Task: estimate the ML-r2SCAN meta-GGA result for a (100) slab of tephroite (Mn2SiO4).
Answer: IP 4.26 eV

Task: estimate the ML-r²SCAN+rVV10 result for the Al2As2S5 (001) surface (C2/m, no. 12).
Answer: IP 5.55 eV

Task: estimate the ML-r²SCAN+rVV10 result for the (010) surface of CsNdCdS3 (Cmcm) (remark: 4f levels left out).
Answer: IP 3.64 eV

Q: What does ML-r2SCAN meta-GGA give for the CsNa3Si4Ag22Ge2O24 (10-1) surface (P21, no. 4)?
A: The IP is 4.78 eV.

Task: estimate the ML-r²SCAN+rVV10 result for the (11-23) surface of NaAu3Se2 (R-3m).
Answer: IP 5.26 eV

Task: estimate the ML-r²SCAN+rVV10 result for the Tl2Se5 (20-1) surface (C2/m, no. 12).
Answer: IP 4.63 eV

Task: estimate the ML-r2SCAN meta-GGA result for the (102) surface of Ag2MgSiTe4 (I-42m).
Answer: IP 5.36 eV

Task: estimate the ML-r2SCAN meta-GGA result for the CuSbF7 (101) surface (Imma, no. 74).
Answer: IP 8.84 eV